{"compound": "SrY₂MgSi₃", "space_group": "P4/mbm", "method": "ML-DFT (PBEsol)", "electrical resistivity at 300 K [uOhm cm]": 62}
{"compound": "MoAu₂Ga", "space_group": "P6₃/mmc", "method": "ML-DFT (r2SCAN)", "electrical resistivity at 300 K [uOhm cm]": 34.0}
{"compound": "KFe₃AuTe₂", "space_group": "Fmmm", "method": "ML-DFT (r2SCAN)", "electrical resistivity at 300 K [uOhm cm]": 109}
{"compound": "SrAg₃Si", "space_group": "P4/nmm", "method": "ML-DFT (PBEsol)", "electrical resistivity at 300 K [uOhm cm]": 22.9}
{"compound": "ScHf2N3", "space_group": "Pnnm", "method": "ML-DFT (r2SCAN)", "electrical resistivity at 300 K [uOhm cm]": 18.1}
{"compound": "Al₄Zn₁₅Cu₂Sn₅Au₆", "space_group": "Pbam", "method": "ML-DFT (r2SCAN)", "electrical resistivity at 300 K [uOhm cm]": 19.6}
{"compound": "ZrNb₃C₄", "space_group": "R3̄m", "method": "ML-DFT (PBEsol)", "electrical resistivity at 300 K [uOhm cm]": 27.6}
{"compound": "LaNi₅Al₂", "space_group": "I4/mmm", "method": "ML-PBEsol + SOC", "electrical resistivity at 300 K [uOhm cm]": 23.0}
{"compound": "Ag₄SnSb", "space_group": "P4mm", "method": "ML-DFT (r2SCAN)", "electrical resistivity at 300 K [uOhm cm]": 15.5}
{"compound": "LiTi₃N₄", "space_group": "Pm3̄m", "method": "ML-DFT (PBEsol)", "electrical resistivity at 300 K [uOhm cm]": 19.9}
{"compound": "Yb₇Al₁₄Fe", "space_group": "P6₃/mmc", "method": "ML-PBEsol + SOC", "electrical resistivity at 300 K [uOhm cm]": 51}
{"compound": "TiCuAl₂", "space_group": "P4/mmm", "method": "ML-DFT (r2SCAN)", "electrical resistivity at 300 K [uOhm cm]": 10.7}